Surrogate-model predictions

Pm-3m CsPbBr3(110) on Fm-3m KH(100) | estimated r²SCAN+rVV10 | work of separation 0.28 J/m²
FeAl6(100) [Cmcm]/Ga2O3(100) [C2/m] interface | estimated r²SCAN+rVV10 (remark: this method failed a lab check: work of separation) | work of separation 1.04 J/m²